Surrogate-model predictions

We ran estimated r2SCAN+rVV10 on Zr3GeO8(101) (I-42m) covered by PtCoO2(11-20) (R-3m) (remark: this method failed a lab check: work of separation) and found that its work of separation is 2.28 J/m².
We ran estimated r2SCAN+rVV10 on Fd-3m YIr2(110) on R-3m RbLaSe2(10-14) (remark: this method failed a lab check: work of separation) and found that its work of separation is 1.55 J/m².
When MgRh2O4(110) (Fd-3m) covered by Ni3Se2(01-12) (R32) is calculated with estimated r2SCAN+rVV10 (remark: this method failed a lab check: work of separation), the work of separation is 1.94 J/m².
We ran estimated r2SCAN+rVV10 on Zn(0001) on MgCO3(10−14) (calcite structure) (remark: this method failed a lab check: a work of adhesion's change between two substrates) and found that its work of separation is 0.34 J/m².
When LuRh2(110) (Fd-3m) covered by LiGa(100) (Fd-3m) is calculated with estimated r2SCAN+rVV10, the work of separation is 3.14 J/m².
We ran estimated r2SCAN+rVV10 on P-6m2 NbN(10-12) on I4mm Pb2ZrTiO6(110) [perovskite (100)] (remark: this method failed a lab check: work of separation) and found that its work of separation is 3.25 J/m².
When Pb(111) (Fm-3m) covered by Cu(110) (Fm-3m) is calculated with estimated r2SCAN+rVV10, the work of separation is 1.95 J/m².
We ran estimated r2SCAN+rVV10 on Pm-3m TbZn(100) on Fm-3m ScS(100) and found that its work of separation is 2.13 J/m².
We ran estimated r2SCAN+rVV10 on NaYS2(10-14) (R-3m) covered by YSi2(10-10) (P6/mmm) (remark: this method failed a lab check: work of separation) and found that its work of separation is 0.68 J/m².
When RbI(100) (Fm-3m) covered by CeO2(110) (Fm-3m) is calculated with estimated r2SCAN+rVV10, the work of separation is 0.35 J/m².
When MnAs(10-11) (P63/mmc) covered by V3B4(001) (Immm) is calculated with estimated r2SCAN+rVV10, the work of separation is 3.25 J/m².
We ran estimated r2SCAN+rVV10 on CuTe(001) (Pmmn) covered by NbP(001) (I41md) and found that its work of separation is 2.21 J/m².
We ran estimated r2SCAN+rVV10 on W2C(111) (Pbcn) covered by Ga(111) (Cmce) and found that its work of separation is 3.56 J/m².
We ran estimated r2SCAN+rVV10 on P63/mmc Mg(0001) on Cmcm Pd3Te2(010) and found that its work of separation is 1.89 J/m².
When P63/mmc TlInS2(10-12) on Fm-3m BaO(100) is calculated with estimated r2SCAN+rVV10, the work of separation is 0.51 J/m².
When a film of Al(111) on B-terminated ReB2(0001) (rhenium diboride structure) is calculated with estimated r2SCAN+rVV10 (remark: this method has passed no lab check, and failed one on pairs that react), the work of separation is 1.96 J/m².
We ran estimated r2SCAN+rVV10 on P63/mcm Hf5Ge3(10-11) on C2/m NbTe2(20-1) and found that its work of separation is 1.81 J/m².
We ran estimated r2SCAN+rVV10 on Sn(101) (I41/amd) covered by Ti2Se(100) (Pnnm) and found that its work of separation is 2.36 J/m².
When Ga4GeO8(20-1) (C2/m) covered by TiAl3(001) (I4/mmm) is calculated with estimated r2SCAN+rVV10 (remark: this method failed a lab check: work of separation), the work of separation is 1.17 J/m².
When ZrSi(010) (Cmcm) covered by PtSe2(0001) (P-3m1) is calculated with estimated r2SCAN+rVV10, the work of separation is 0.66 J/m².
We ran estimated r2SCAN+rVV10 on TiB(101) (Pnma) covered by CuTe(001) (Pmmn) and found that its work of separation is 2.4 J/m².
When I4/mmm WSi2(001) on R-3m CuGaO2(01-12) is calculated with estimated r2SCAN+rVV10 (remark: this method failed a lab check: work of separation), the work of separation is 1.69 J/m².
We ran estimated r2SCAN+rVV10 on Sb(0001) (R-3m) covered by Pt3Ge(101) (I4/mcm) and found that its work of separation is 1.47 J/m².
We ran estimated r2SCAN+rVV10 on HoMg(110) (Pm-3m) covered by NbN(10-10) (P-6m2) and found that its work of separation is 3.15 J/m².
When BeTe(110) (F-43m) covered by Mn5Ge3(10-10) (P63/mcm) is calculated with estimated r2SCAN+rVV10 (remark: this method failed a lab check: work of separation), the work of separation is 0.88 J/m².
When a film of Al(111) on NiSi2(110) (fluorite structure) is calculated with estimated r2SCAN+rVV10 (remark: this method has passed no lab check, and failed one on pairs that react), the work of separation is 2.02 J/m².
When TiNb3O6(10-11) (R-3) covered by CeO2(110) (Fm-3m) is calculated with estimated r2SCAN+rVV10, the work of separation is 2.16 J/m².
When Sb2Te(0001) (P-3m1) covered by NbGa3(001) (I4/mmm) is calculated with estimated r2SCAN+rVV10, the work of separation is 1.21 J/m².
When P21/m ZrTe3(001) on Fm-3m ScS(100) is calculated with estimated r2SCAN+rVV10, the work of separation is 0.78 J/m².
We ran estimated r2SCAN+rVV10 on Pm-3m TaIr3(100) on P63/mmc MoS2(0001) (remark: this method failed a lab check: work of separation) and found that its work of separation is 1.85 J/m².
When BaTe3(001) (P-421m) covered by ZnAl2O4(100) (Fd-3m) is calculated with estimated r2SCAN+rVV10, the work of separation is 1.2 J/m².
When Ga7Te10(01-12) (R32) covered by Cu3NbSe4(110) (P-43m) is calculated with estimated r2SCAN+rVV10, the work of separation is 0.6 J/m².